Machine-learning estimates, not calculations

## cubic LaH₂(111)/cubic ZrB₁₂(111) interface
ML-predicted r²SCAN+rVV10 results
work of separation: 3.51 J/m²

## Pm-3m HoTl(111) on 6H SiC(0001)B
ML-predicted r²SCAN+rVV10 results
remark: this method failed a lab check: work of separation
work of separation: 3.68 J/m²

## cubic Mo₃Al₂C(100)/hexagonal VB₂(101̄2) interface
ML-predicted r²SCAN+rVV10 results
work of separation: 4.95 J/m²

## I41/amd TbVO4(100) on R-3m BaTiF6(11-20)
ML-predicted r²SCAN+rVV10 results
work of separation: 0.51 J/m²

## orthorhombic In₄Se₃(010)/orthorhombic SrHfO₃(010) interface
ML-predicted r²SCAN+rVV10 results
work of separation: 0.44 J/m²

## Mg(0001) on C-terminated WC(0001) (tungsten carbide type)
ML-predicted r²SCAN+rVV10 results
remark: this method has passed no lab check, and failed one on pairs that react
work of separation: 4.39 J/m²

## hexagonal V₂AlC(0001)/orthorhombic Co₂Si(001) interface
ML-predicted r²SCAN+rVV10 results
work of separation: 5.27 J/m²

## cubic Ta(100)/trigonal Te(101̄0) interface
ML-predicted r²SCAN+rVV10 results
remark: this method failed a lab check: work of separation
work of separation: 3.65 J/m²

## cubic Na(100)/tetragonal W₂B(211) interface
ML-predicted r²SCAN+rVV10 results
work of separation: 1.44 J/m²

## Pnma SrNbO3(100) on R-3m Ba3As2O8(01-12)
ML-predicted r²SCAN+rVV10 results
remark: this method failed a lab check: work of separation
work of separation: 1.23 J/m²

## orthorhombic Nb₃B₄(001)/orthorhombic MgGeN₂(100) interface
ML-predicted r²SCAN+rVV10 results
remark: this method failed a lab check: work of separation
work of separation: 2.93 J/m²

## Ni(001) on OsO₂(110) (rutile type)
ML-predicted r²SCAN+rVV10 results
remark: this method has passed no lab check, and failed one on pairs that react
work of separation: 2.85 J/m²

## orthorhombic Rb₂P₃(001)/tetragonal AgInTe₂(001) interface
ML-predicted r²SCAN+rVV10 results
work of separation: 0.64 J/m²

## cubic K(100)/hexagonal GaN(112̄0) interface
ML-predicted r²SCAN+rVV10 results
remark: this method failed a lab check: work of separation
work of separation: 0.82 J/m²

## cubic Rh(100)/cubic VRh₃(111) interface
ML-predicted r²SCAN+rVV10 results
work of separation: 5.05 J/m²

## cubic VFeSb(110)/tetragonal RuIn₃(101) interface
ML-predicted r²SCAN+rVV10 results
work of separation: 2.52 J/m²